Estimated by a model fitted to DFT

SrNbO3 (100) (Pnma) on NbO (110) (Pm-3m) by ML-r2SCAN+rVV10 => work per unit area to separate the interface into two free surfaces 2.62 J m⁻²
HfSi2 (010) (Cmcm) on LaAsTe (001) (Pnma) by ML-r2SCAN+rVV10 (remark: this method failed a lab check: work of separation) => work per unit area to separate the interface into two free surfaces 1.57 J m⁻²
LaBr3 (10-10) (P63/m) on RbPrSe2 (0001) (R-3m) by ML-r2SCAN+rVV10 => work per unit area to separate the interface into two free surfaces 0.4 J m⁻²
V3Si (110) (Pm-3n) on NbB2 (10-11) (P6/mmm) by ML-r2SCAN+rVV10 => work per unit area to separate the interface into two free surfaces 4.3 J m⁻²